Machine-learning estimates, not calculations

Task: estimate the ML-estimated r2SCAN+rVV10 result for the trigonal Co$_{2}$AlSi$_{2}$(0001)/tetragonal CuAu(001) interface.
Answer: interface separation energy 3.36 J/m²

Q: What does ML-estimated r2SCAN+rVV10 give for Ni(001) on MoN(0001) (δ-MoN structure) (remark: this method has passed no lab check, and failed one on pairs that react)?
A: The work of interfacial separation per unit area is 3.9 J/m².

Task: estimate the ML-estimated r2SCAN+rVV10 result for P6/mmm ZrB2(0001) on P4/mmm CoPt(001).
Answer: interface separation energy 5.58 J/m²

Task: estimate the ML-estimated r2SCAN+rVV10 result for the fcc Pt(100)/ferroelectric orthorhombic ZrO$_{2}$(100) interface (remark: this method failed a lab check: work of separation).
Answer: interface separation energy 1.52 J/m²

Task: estimate the ML-estimated r2SCAN+rVV10 result for the tetragonal CoPt(001)/rhombohedral Bi$_{2}$GeTe$_{4}$(0001) interface (remark: this method failed a lab check: work of separation).
Answer: interface separation energy 2.05 J/m²

Task: estimate the ML-estimated r2SCAN+rVV10 result for the cubic Mo$_{3}$Ge(100)/cubic Mg$_{2}$Sn(110) interface (remark: this method failed a lab check: work of separation).
Answer: interface separation energy 2.12 J/m²

Task: estimate the ML-estimated r2SCAN+rVV10 result for the cubic HfRu(110)/rhombohedral SrCN$_{2}$(01$\bar{1}$2) interface (remark: this method failed a lab check: work of separation).
Answer: interface separation energy 1.19 J/m²

Task: estimate the ML-estimated r2SCAN+rVV10 result for the hexagonal HfB$_{2}$(10$\bar{1}$1)/bcc Na(110) interface.
Answer: interface separation energy 1.39 J/m²

Q: What does ML-estimated r2SCAN+rVV10 give for the cubic DyH$_{2}$(111)/cubic Li$_{2}$AgSb(110) interface (remark: this method failed a lab check: work of separation)?
A: The interface separation energy is 1.17 J/m².

Q: What does ML-estimated r2SCAN+rVV10 give for the hexagonal Ta$_{3}$AlC$_{2}$(0001)/hexagonal AlB$_{2}$(0001) interface?
A: The interface separation energy is 6.67 J/m².

Task: estimate the ML-estimated r2SCAN+rVV10 result for the orthorhombic SrSnO$_{3}$(010)/hexagonal WSe$_{2}$(0001) interface.
Answer: interface separation energy 0.48 J/m²

Task: estimate the ML-estimated r2SCAN+rVV10 result for the fcc Pt(100)/rhombohedral RbTmO$_{2}$(10$\bar{1}$1) interface (remark: this method failed a lab check: work of separation).
Answer: interface separation energy 0.77 J/m²

Task: estimate the ML-estimated r2SCAN+rVV10 result for the rhombohedral GaBO$_{3}$(10$\bar{1}$1)/tetragonal CuGaSe$_{2}$(101) interface.
Answer: interface separation energy 0.55 J/m²

Task: estimate the ML-estimated r2SCAN+rVV10 result for the orthorhombic BaCl$_{2}$(001)/X$_{1}$-La$_{2}$SiO$_{5}$(10$\bar{1}$) interface.
Answer: interface separation energy 0.78 J/m²

Q: What does ML-estimated r2SCAN+rVV10 give for the fcc Pd(100)/tetragonal Ta$_{2}$Ni(101) interface?
A: The interface separation energy is 5.22 J/m².

Q: What does ML-estimated r2SCAN+rVV10 give for I41md NbAs(101) on P-3m1 SrMg2N2(0001) (remark: this method failed a lab check: work of separation)?
A: The interface separation energy is 1.45 J/m².